Surrogate-model predictions

a Nb5Ge3(101)/B6P(01-12) junction was studied in estimated r2SCAN+rVV10 (remark: this method failed a lab check: work of separation), where its work of interfacial separation equals 3.66 J/m^2.
a Zr3O(0001)/RbAu(110) junction was studied in estimated r2SCAN+rVV10 (remark: this method failed a lab check: work of separation), where its work of interfacial separation equals 1.77 J/m^2.
a ZrTe3(001)/HfTe2(0001) junction was studied in estimated r2SCAN+rVV10, where its work of interfacial separation equals 0.27 J/m^2.
Within estimated r2SCAN+rVV10, the BaF2(110)–Cu(001) interface (remark: this method failed a lab check: a work of adhesion's change between two substrates) is found to have a work of separation (WoS) of 0.44 J/m^2.
Within estimated r2SCAN+rVV10, Fdd2 PtF4(100) on Fd-3m MgAl2O4(111) is found to have a work of interfacial separation of 2.3 J/m^2.
I4/mcm Cr5B3(112) on Cmmm BiTi8O7(010) was studied in estimated r2SCAN+rVV10, where its work of interfacial separation equals 3.02 J/m^2.
a NiAl(110)/hexagonal CdS(10-10) junction was studied in estimated r2SCAN+rVV10 (remark: this method failed a lab check: work of separation), where its work of interfacial separation equals 1.17 J/m^2.
a SrCN2(01-12)/SiO2(100) (P4_12_12) junction was studied in estimated r2SCAN+rVV10, where its work of interfacial separation equals 2.16 J/m^2.